Neural-network predictions for possibly hypothetical materials.

compound; theory; remark; work of separation per unit area [J/m2]
film of V2B3 (010) on Bi (0001); ML-r2SCAN+rVV10; this method failed a lab check; 2.1
film of CoCr2O4 (110) on SrAl4O7 (100); ML-r2SCAN+rVV10; this method failed a lab check; 1.6
film of K3P (10-10) on RuIn3 (100); ML-r2SCAN+rVV10; this method failed a lab check; 1.0
film of Ta2N (11-2-1) on SrAgP (10-14); ML-r2SCAN+rVV10; this method failed a lab check; 2.1
film of PbTe (100) on SnSb2Te4 (0001); ML-r2SCAN+rVV10; this method failed a lab check; 0.4
film of Ca4As2O (001) on CdBr2 (0001) [4H polytype]; ML-r2SCAN+rVV10; this method failed a lab check; 0.3
film of LiCl (100) on Ti2AlN (0001); ML-r2SCAN+rVV10; this method failed a lab check; 1.0
film of Ba3SnO (110) on NbAs2 (20-1); ML-r2SCAN+rVV10; this method failed a lab check; 1.3
film of LiF (100) on V3B2 (100); ML-r2SCAN+rVV10; this method failed a lab check; 1.1
film of ScAl3N4 (010) [wurtzite (11-20)] on tetragonal ZrO2 (101); ML-r2SCAN+rVV10; this method failed a lab check; 2.1
film of NaAlF4 (010) on tetragonal HfO2 (101); ML-r2SCAN+rVV10; this method failed a lab check; 0.5
Pm-3m TmTl(110) on R-3 BaSnF6(01-12); ML-r2SCAN+rVV10; this method failed a lab check; 2.7
film of Ni (110) on Ti (0001); ML-r2SCAN+rVV10; this method failed a lab check; 5.3
Cmcm V2B3(010) on Fm-3m KBr(100), fit 2; ML-r2SCAN+rVV10; this method failed a lab check; 0.5
film of TiIr3 (100) on BaZrO3 (110), fit 2; ML-r2SCAN+rVV10; this method failed a lab check; 2.2
film of PrCd (110) on Cu2CdGeTe4 (110); ML-r2SCAN+rVV10; this method failed a lab check; 1.8
film of Hf3Al3C5 (0001) on Dy2O3 (110); ML-r2SCAN+rVV10; this method failed a lab check; 1.8
film of tetragonal GeO2 (100) on SrZn2As2 (10-11); ML-r2SCAN+rVV10; this method failed a lab check; 0.5
film of NaCl (100) on Na (110); ML-r2SCAN+rVV10; this method failed a lab check; 0.3
film of Ca2ZnN2 (001) on Bi2Te2S (0001), fit 2; ML-r2SCAN+rVV10; this method failed a lab check; 0.5
film of BeSiN2 (100) on Mo3Ga (111); ML-r2SCAN+rVV10; this method failed a lab check; 3.5
film of Hf2Si (101) on ZnO (10-10); ML-r2SCAN+rVV10; this method failed a lab check; 2.7
film of trigonal SiO2 (10-10) on BaCu2Se2 (100); ML-r2SCAN+rVV10; this method failed a lab check; 1.8
Fd-3m Si(100) on P-3m1 MgCl2(0001); ML-r2SCAN+rVV10; this method failed a lab check; 0.2
film of V3B4 (112) on LuPO4 (100); ML-r2SCAN+rVV10; this method failed a lab check; 1.0
I4/mcm TiSb2(112) on Pnma PtSi(011); ML-r2SCAN+rVV10; this method failed a lab check; 1.8
film of Hf (0001) on Ru (10-10); ML-r2SCAN+rVV10; this method failed a lab check; 5.8
film of BeO (11-20) on SrF2 (111); ML-r2SCAN+rVV10; this method failed a lab check; 0.8
film of KPrO2 (0001) on Zn3Mo2O9 (001); ML-r2SCAN+rVV10; this method failed a lab check; 0.6
film of Bi2Te2S (0001) on InGaSb2 (100) [zincblende (110)]; ML-r2SCAN+rVV10; this method failed a lab check; 0.2
film of RuO2 (100) on Cu3NbS4 (110), fit 2; ML-r2SCAN+rVV10; this method failed a lab check; 1.0
film of ZnF2 (100) on BaCu2S2 (001); ML-r2SCAN+rVV10; this method failed a lab check; 1.0